A fitted model's guesses for possibly hypothetical materials (not simulated directly).

When a-S<sub>16</sub>Se<sub>32</sub>Si<sub>52</sub> is calculated with ML-HSE06 (remark: a learned potential made the glass), the estimated gap without tail states is 2.46 eV. When amorphous Ga24Ge19Te23S26Se8 is calculated with ML-r²SCAN+D3 (remark: a learned potential made the glass), the estimated gap without tail states is 1.55 eV. When a-Ga<sub>5</sub>Ge<sub>16</sub>Te<sub>79</sub> is calculated with ML-HSE06 (remark: a learned potential made the glass), the estimated gap without tail states is 1.24 eV. When a-Sb<sub>40</sub>Se<sub>32</sub>Si<sub>16</sub>Te<sub>12</sub> is calculated with ML-r²SCAN+D3 (remark: a learned potential made the glass), the estimated gap without tail states is 1.27 eV. We ran ML-r2SCAN on amorphous Si75Ta14Y11 oxide (remark: a learned potential made the glass) and found that its estimated gap with tail states is 4.19 eV. We ran ML-r2SCAN on a-Si<sub>0.8</sub>Al<sub>0.2</sub>O<sub>1.9</sub> (remark: a learned potential made the glass) and found that its estimated gap with tail states is 4.99 eV. When a-Sb<sub>12</sub>Se<sub>88</sub> is calculated with ML-r²SCAN+D3 (remark: a learned potential made the glass), the estimated gap without tail states is 1.31 eV. We ran ML-HSE06 on a-Ga<sub>0.75</sub>Sr<sub>0.25</sub>O<sub>1.375</sub> (remark: a learned potential made the glass) and found that its estimated gap with tail states is 4.25 eV. When amorphous Si48Er33Mg19 oxynitride with 21% N is calculated with ML-HSE06 (remark: a learned potential made the glass), the estimated gap with tail states is 4.45 eV. We ran ML-HSE06 on amorphous Mg36As35Sc29 oxide (remark: a learned potential made the glass) and found that its estimated gap with tail states is 4.88 eV. We ran ML-r2SCAN on a-Si<sub>0.51</sub>Ta<sub>0.49</sub>O<sub>x</sub>N<sub>y</sub> (N/(N+O) = 0.37) (remark: a learned potential made the glass) and found that its estimated gap with tail states is 2.40 eV. We ran ML-r²SCAN+D3 on amorphous Te24Ga10Se66 (remark: a learned potential made the glass) and found that its estimated gap without tail states is 1.13 eV. We ran ML-r2SCAN on a-Ti<sub>0.53</sub>Ge<sub>0.47</sub>O<sub>x</sub>N<sub>y</sub> (N/(N+O) = 0.24) (remark: a learned potential made the glass) and found that its estimated gap with tail states is 2.25 eV. When amorphous Si52Al42Ti6 oxide is calculated with ML-r2SCAN (remark: a learned potential made the glass), the estimated gap with tail states is 3.25 eV. When amorphous Y84Al12Ti4 oxynitride with 10% N is calculated with ML-r2SCAN (remark: a learned potential made the glass), the estimated gap with tail states is 3.12 eV. We ran ML-HSE06 on a-Ti<sub>0.75</sub>Si<sub>0.19</sub>Y<sub>0.06</sub>O<sub>x</sub>N<sub>y</sub> (N/(N+O) = 0.14) (remark: a learned potential made the glass) and found that its estimated gap with tail states is 3.28 eV.